Values estimated by a neural network for real and hypothetical materials.

With ML-r2SCAN meta-GGA, we obtain for a-SiO2/a-HfO2 (oxide layer: 75% Rb + 25% Mo) (remark: a learned potential made the glass; this method failed a lab check; the HfO2 is largely crystalline) a threshold shift of -1.651 V.
Calculations on bilayer WFeCl5 with ML-r2SCAN+rVV10 (remark: this method failed a lab check) yield a work of separation of 0.214 J/m².
Calculations on ScPd3(100) on a tetragonal BaTiO3(100) substrate with ML-r2SCAN+rVV10 (remark: this method failed a lab check) yield a work of separation of 2.48 J/m².
With ML-r2SCAN meta-GGA, we obtain for a dilute solid solution of tin in bcc Ti a heat of solution from its element of -1.28 eV.